Estimated by a model fitted to DFT

formula	method	remark	work of separation [J/m²]
Fe (110) in contact with fluorite-structured PbF2 (110)	surrogate r2SCAN+rVV10	this method failed a lab check: a work of adhesion's change between two substrates	1
NdCd (110) [Pm-3m]/Au2O3 (010) [Fdd2] interface	surrogate r2SCAN+rVV10	this method failed a lab check: work of separation	4.9
Pm-3n V3Ge(100) on P63/mmc AgCoO2(0001)	surrogate r2SCAN+rVV10	this method failed a lab check: work of separation	2.6
Re (10-10) [P6_3/mmc]/InI (010) [Cmcm] interface	surrogate r2SCAN+rVV10	this method failed a lab check: work of separation	1.4
Hf3AlN (001) [Cmcm]/Bi2Te3 (0001) [R-3m] interface	surrogate r2SCAN+rVV10	this method failed a lab check: work of separation	1.9
LaRu2 (110) [Fd-3m]/CaSnO3 (001) [Pnma] interface	surrogate r2SCAN+rVV10	this method failed a lab check: work of separation	2.8
ZnCO3 (10-14) [R-3c]/CaO2 (001) [I4/mmm] interface	surrogate r2SCAN+rVV10	-	0.4
YAg (100) [Pm-3m]/AgInO2 (01-12) [R-3m] interface	surrogate r2SCAN+rVV10	this method failed a lab check: work of separation	4.2
Mo (110) [Im-3m]/Be (0001) [P6_3/mmc] interface	surrogate r2SCAN+rVV10	-	4.4
Pd (100) [Fm-3m]/FeCo (110) [Pm-3m] interface	surrogate r2SCAN+rVV10	-	4.2
LaMg (100) [Pm-3m]/Ni2Si (100) [Pnma] interface	surrogate r2SCAN+rVV10	-	3.3
Cu (111) [Fm-3m]/KNdS2 (0001) [R-3m] interface	surrogate r2SCAN+rVV10	this method failed a lab check: work of separation	0.4
LaS (100) [Fm-3m]/Ta4N5 (100) [I4/m] interface	surrogate r2SCAN+rVV10	-	1.9
Nb3Si2 (100) [P4/mbm]/MgCN2 (01-12) [R-3m] interface	surrogate r2SCAN+rVV10	this method failed a lab check: work of separation	1.3
Fddd TiSi2(001) on P21/c MoO2(010)	surrogate r2SCAN+rVV10	-	2.4
TiSi (001) [Pnma]/MgPSe3 (0001) [R-3] interface	surrogate r2SCAN+rVV10	this method failed a lab check: work of separation	0.7